{"compound": "LiGaUBr6", "space_group": "P-31c", "method": "ML-r2SCAN+rVV10", "estimated E_gap [eV]": 0.88}
{"compound": "LaZn2Cu2Ir", "space_group": "Pmc21", "method": "ML-DFT (r2SCAN)", "bulk elastic modulus [GPa]": 109}
{"compound": "P20S3", "space_group": "Pc", "method": "ML-r2SCAN+rVV10", "remark": "without LO-TO splitting", "highest optical phonon frequency at Γ [cm^-1]": 514}
{"compound": "amorphous W–Zn–Sn–In–O (11.4 at.% W, 8.3 at.% Zn, 7.3 at.% Sn, 6.3 at.% In and 66.6 at.% O)", "method": "ML-r2SCAN+rVV10", "remark": "a learned potential made the glass", "density ρ [g/cm3]": 6.48}